Estimates for ideal, clean interfaces

## trigonal Ti6O(0001)/cubic LuS(100) interface
ML-estimated r²SCAN+rVV10 results
ideal work of separation (W_sep): 2.3 J/m²